Surrogate-model predictions

HfO2 [Pca21], As on O's site next to interstitial Ni; ML-predicted DFT-HSE06; E_b for As_O^+ + Ni_i^+ -> (As_O-Ni_i)^2+ (energy released on pairing) 0.85 eV
SiC [F-43m], In migration by the interstitial mechanism, 3C, charge +3; ML-estimated DFT-r2SCAN; migration barrier 3.01 eV
diamond cubic Si [No. 227], pair made of a Cu interstitial and a F interstitial; ML-DFT-HSE06; E_b for Cu_i^+ + F_i^- -> (Cu_i-F_i)^0 (energy released on pairing) 0.86 eV
monoclinic ZrO2 [No. 14], migration of the Cu interstitial, charge state 0; ML-DFT-r2SCAN; migration barrier 1.82 eV
β-Ga2O3 [No. 12], pair made of a P atom occupying an O lattice site and a Sn atom occupying a Ga lattice site; ML-estimated DFT-HSE06; E_b for neutral pair from neutral constituents (energy released on pairing) 2.25 eV
InGaZnO4 [No. 10], pair made of a B atom occupying a Zn lattice site and a Zn monovacancy, compositionally ordered alloy; surrogate DFT-HSE06; E_b for B_Zn^+ + V_Zn^+ -> (B_Zn-V_Zn)^2+ (energy released on pairing) 0.35 eV
wurtzite AlN [P63mc], Ge on Al's site next to interstitial Cr; ML-estimated DFT-HSE06 (remark: shallow levels aren't counted); trap level E_t − E_v (2+/+) 3.05 eV
zinc-blende InP [No. 216], migration of the I interstitial, charge state -1; surrogate DFT-HSE06; migration barrier 0.95 eV
theta-Al2O3 [No. 12], pair made of a Ta atom occupying an Al lattice site and a Cr interstitial; estimated DFT-HSE06 (remark: shallow levels aren't counted); trap level E_t − E_v (5+/4+) 0.37 eV
HfZrO4 [No. 7], pair made of an As atom occupying an O lattice site and a Li atom occupying a Hf lattice site, compositionally ordered alloy; ML-DFT-HSE06; E_b for neutral pair from neutral constituents (energy released on pairing) 6.05 eV
wurtzite GaN [P63mc], Be on Ga's site next to interstitial K; ML-DFT-HSE06; E_b for neutral pair from neutral constituents (energy released on pairing) 3.69 eV
zinc-blende GaAs [No. 216], migration of the Cd interstitial, charge state +2; ML-predicted DFT-r2SCAN; migration barrier 0.52 eV
zinc-blende CdTe [No. 216], migration of the N interstitial, charge state 0; surrogate DFT-r2SCAN; migration barrier 0.83 eV
CaF2 [No. 225], pair made of a Na atom occupying a Ca lattice site and a Te atom occupying a F lattice site; ML-DFT-HSE06; E_b for Na_Ca^0 + Te_F^4+ -> (Na_Ca-Te_F)^4+ (energy released on pairing) 3.19 eV
zinc-blende GaSb [No. 216], migration of the C interstitial, charge state -2; surrogate DFT-r2SCAN; migration barrier 0.78 eV
alpha-quartz SiO2 [P3221], Cu on Si's site next to Mg on Si's site; ML-estimated DFT-HSE06; E_b for Fermi level at the conduction band minimum (energy released on pairing) -3.03 eV
wurtzite ZnO [No. 186], pair made of a Ge atom occupying a Zn lattice site and a Cl interstitial; ML-estimated DFT-HSE06 (remark: shallow levels aren't counted); trap level E_t − E_v (3+/+) 1.64 eV
YF3 [Pnma], Re migration by the interstitial mechanism, orthorhombic, charge +3; surrogate DFT-HSE06; migration barrier 2.07 eV
zinc-blende SiGe [No. 216], pair made of a La atom occupying a Si lattice site and a Zn atom occupying a Si lattice site, compositionally ordered alloy; surrogate DFT-HSE06; E_b for neutral pair from neutral constituents (energy released on pairing) 0.69 eV